Surrogate-model predictions

| Crystal | Theory | Remark | Work of separation [J/m²] |
|---|---|---|---|
| P42/mnm IrO2(110) on Fm-3m NdS(100) | ML-r²SCAN+rVV10 | - | 3.11 |
| Pm-3m LaSn3(110) on Pnma CaTiO3(001) | ML-r²SCAN+rVV10 | this method failed a lab check: work of separation | 1.08 |
| tetragonal WB(001) on rhombohedral BiI3(0001) | ML-r²SCAN+rVV10 | this method failed a lab check: work of separation | 0.37 |
| cubic Laves phase MgCu2(110) on tetragonal MoSi2(001) | ML-r²SCAN+rVV10 | - | 3.11 |
| Zr(0001)/Ta-terminated TaB2(0001) (aluminium diboride structure) | ML-r²SCAN+rVV10 | this method has passed no lab check, and failed one on pairs that react | 4.78 |
| rhombohedral Y2C(0001) on cubic PtP2(100) | ML-r²SCAN+rVV10 | this method failed a lab check: work of separation | 3.35 |
| CsCl-type HoRh(100) on bct In(101) | ML-r²SCAN+rVV10 | - | 3.08 |
| face-centered cubic Ag(111) on orthorhombic InBr(010) | ML-r²SCAN+rVV10 | this method failed a lab check: work of separation | 0.68 |
| cubic KMgF3(100) on hexagonal MoSe2(0001) | ML-r²SCAN+rVV10 | - | 0.37 |
| face-centered cubic Rh(100) on tetragonal CuAlSe2(110) | ML-r²SCAN+rVV10 | this method failed a lab check: work of separation | 2.48 |
| CrB-type NiB(010) on cubic SrMg(111) | ML-r²SCAN+rVV10 | - | 2.22 |
| hexagonal TaS2(0001) on hexagonal K3P(10-10) | ML-r²SCAN+rVV10 | this method failed a lab check: work of separation | 0.92 |